Properties predicted by machine learning for real and hypothetical materials (not simulated directly).

## S0.76Si0.2Ga0.04 glass
ML-hybrid DFT (HSE06) results
remark: a learned potential made the glass
predicted band gap E_g excluding band-tail states: 3.4 eV

## La0.66Al0.17Sc0.1Si0.07O1.53 glass
ML-hybrid DFT (HSE06) results
remark: a learned potential made the glass
predicted bandgap energy with band tails included: 5.1 eV

## amorphous Zr83Ti17 oxide
ML-DFT (r2SCAN) results
remark: a learned potential made the glass
predicted bandgap energy with band tails included: 3.2 eV

## Te0.67Ge0.19As0.08Sb0.06 glass
ML-hybrid DFT (HSE06) results
remark: a learned potential made the glass
predicted band gap E_g excluding band-tail states: 1.2 eV

## GaScOx glass (Ga:Sc = 65:35)
ML-hybrid DFT (HSE06) results
remark: a learned potential made the glass
predicted bandgap energy with band tails included: 4.5 eV

## amorphous As5Ge8Si6Te81
ML-hybrid DFT (HSE06) results
remark: a learned potential made the glass
predicted band gap E_g excluding band-tail states: 1.3 eV

## Te0.71Si0.16Ge0.08Sb0.05 glass
ML-hybrid DFT (HSE06) results
remark: a learned potential made the glass
predicted band gap E_g excluding band-tail states: 1.4 eV

## Ge0.65S0.2Ga0.11Sb0.04 glass
ML-hybrid DFT (HSE06) results
remark: a learned potential made the glass
predicted band gap E_g excluding band-tail states: 1.6 eV

## amorphous Si73Ti27 oxynitride with 24% N
ML-DFT (r2SCAN) results
remark: a learned potential made the glass
predicted bandgap energy with band tails included: 2.1 eV

## Se0.67Ge0.33 glass
ML-hybrid DFT (HSE06) results
remark: a learned potential made the glass
predicted band gap E_g excluding band-tail states: 2.2 eV

## Ga0.43As0.32Se0.25 glass
ML-r²SCAN+D3 results
remark: a learned potential made the glass
predicted band gap E_g excluding band-tail states: 1.7 eV

## Mg0.46Si0.41Ta0.13O1.6 glass
ML-DFT (r2SCAN) results
remark: a learned potential made the glass
predicted bandgap energy with band tails included: 4.2 eV